Formula; Symmetry; Theory; Remark; Result
Sn3Ga4Mg7Ba; P-3m1; ML-r2SCAN; -; plasma energy ħω_p 4.11 eV
amorphous Si90B10 at 2.439 g/cm³; -; ML-r2SCAN+rVV10; a learned potential made the glass; Young's modulus 126 GPa
largely disordered Al3Ag in contact with a-HfO2, with 2 interfacial O atoms per nm²; -; ML-r2SCAN; "a learned potential made the glass; this method failed a lab check"; effective workfunction Φ_eff 3.51 eV
amorphous Ge35Te18Se47; -; ML-r2SCAN+rVV10; a learned potential made the glass; ΔE_f -0.12 eV/atom